Surrogate-model predictions

compound; theory; remark; work of separation [J/m²]
F-43m BeSe(100) covered by Pm-3n W(100); ML-estimated r²SCAN+rVV10; this method failed a lab check: work of separation; 2.55
In(101) on MoO2(100) (tugarinovite structure); ML-estimated r²SCAN+rVV10; this method has passed no lab check, and failed one on pairs that react; 0.84
F-43m YPtSb(110) covered by I4/mcm Mo2B(101); ML-estimated r²SCAN+rVV10; this method failed a lab check: work of separation; 3.1
I4_1md TaP(103) covered by Fd-3m LaRh2(110); ML-estimated r²SCAN+rVV10; -; 3.18
Fd-3m LuIr2(100) covered by P2_1/c Pd7Se2(10-1); ML-estimated r²SCAN+rVV10; -; 3.72
P-6m2 ZrTe(10-11) on Cmc21 Ge2ON2(110); ML-estimated r²SCAN+rVV10; this method failed a lab check: work of separation; 2.69
P6/mmm NbB2(0001) on Pa-3 PdSb2(111); ML-estimated r²SCAN+rVV10; -; 3.26
Cmc21 K2Se3(010) on Fdd2 Ag2O3(010); ML-estimated r²SCAN+rVV10; -; 1.68
Cmcm CaAg(001) on Pm-3m ScAl3(110); ML-estimated r²SCAN+rVV10; -; 1.86
R3m GeTe(11-20) covered by P4/mbm Mo3B2(201); ML-estimated r²SCAN+rVV10; this method failed a lab check: work of separation; 2.29
Im-3m W(110) covered by P4/mbm Nb3B2(110); ML-estimated r²SCAN+rVV10; -; 6.98
Immm V3B4(112) covered by Fm-3m Ag(110); ML-estimated r²SCAN+rVV10; -; 2.29
Cmcm BaPdS2(010) on Cm ScAl3N4(010) [wurtzite (11-20)]; ML-estimated r²SCAN+rVV10; -; 0.83
P4/mmm FePt(100) covered by Fm-3m CoSi2(111); ML-estimated r²SCAN+rVV10; -; 3.91
I4/mmm Ba2ZrS4(001) covered by P4_2/mnm MoO2(001); ML-estimated r²SCAN+rVV10; this method failed a lab check: work of separation; 1.4
P63/mcm Y5Si3(0001) on P4/mmm CoPt(100); ML-estimated r²SCAN+rVV10; -; 3.92
Pm-3m CsAu(100) covered by I4_1/amd Mo2N(001); ML-estimated r²SCAN+rVV10; this method failed a lab check: work of separation; 1.48
I41/amd TaBO4(100) on Fm-3m AgBr(110); ML-estimated r²SCAN+rVV10; -; 1.09
I-4 Cu2ZnSnS4(100) covered by P4/nmm Ta2Se(001); ML-estimated r²SCAN+rVV10; this method failed a lab check: work of separation; 0.24
R-3m BaTiF6(01-12) covered by P-3m1 Ba3MgNb2O9(11-20); ML-estimated r²SCAN+rVV10; -; 1.61
Li(110)/CoSi(001) (FeSi structure); ML-estimated r²SCAN+rVV10; this method has passed no lab check, and failed one on pairs that react; 2.26
I4_1/amd Sn(101) covered by Fm-3m Pt(111); ML-estimated r²SCAN+rVV10; -; 3.27
Fd-3m Ti2C(100) covered by Cmcm Zr3AlN(021); ML-estimated r²SCAN+rVV10; -; 3.45
I-4 Ti3Ge(101) covered by Fm-3m PtIn2(110); ML-estimated r²SCAN+rVV10; -; 2.6
Pnma LaGaO3(110) covered by P-62m Pd2Si(11-21); ML-estimated r²SCAN+rVV10; this method failed a lab check: work of separation; 1.17
Pm-3m NdHg(110) covered by Pm-3m LuMg(110); ML-estimated r²SCAN+rVV10; -; 2.21
R-3m Sb(0001) on Fm-3m TiC(100); ML-estimated r²SCAN+rVV10; -; 0.7
Pm-3m ScAl3(100) covered by P6_322 Ni3N(10-11); ML-estimated r²SCAN+rVV10; -; 4.66
Pm-3m TbHg(110) covered by Pm-3m HoTl(110); ML-estimated r²SCAN+rVV10; -; 2.38
Fm-3m TiN(100) on R-3m CaCN2(01-12); ML-estimated r²SCAN+rVV10; this method failed a lab check: work of separation; 0.8
Pnma PbCl2(100) covered by Cmcm TaB(111); ML-estimated r²SCAN+rVV10; this method failed a lab check: work of separation; 1.24
Fm-3m LaSb(100) on Fm-3m Fe3Al(100); ML-estimated r²SCAN+rVV10; -; 2.05